These calculated values have been blurred a little, so none is exact.

We consider diffusion of aluminum-site silver via aluminum vacancies in aluminum, for which the approximate r2SCAN meta-GGA diffusion activation energy Q is 1.75 eV.
For scandium in iridium at 750 K, the E_seg at the most stable site expected from approximate r2SCAN meta-GGA is about -0.9 eV.
Within the approximate HSE06 + SOC approximation, the CBO (In0.6875Ga0.3125As0.6875P0.3125 relative to InAs) for InAs/In0.6875Ga0.3125As0.6875P0.3125 on In0.8125Al0.1875As(001) takes the value 0.1 eV.
For the AlGaAs2(100) [P-4m2] [zincblende (110)]/lead sulfide (100) [Fm-3m] interface, we find the approximate r²SCAN+rVV10 with HSE06 band edges VBO (AlGaAs2 relative to PbS) to be about 0.2 eV.
In the case of a palladium silicide/boron phosphide (110) Schottky junction (remark: this method failed a lab check: a barrier's change between two contacts on one III–V crystal; this method failed a lab check: a barrier's change between two nitrides or other such compounds on Si or Ge), the n-type Schottky barrier height from approximate r²SCAN with HSE06 band edges is about 1.00 eV.
Turning to a substitutional carbon atom complexed with a substitutional phosphorus atom in silicon, the approximate r2SCAN meta-GGA (0/+) defect level above the top of the valence band amounts to about 0.4 eV.
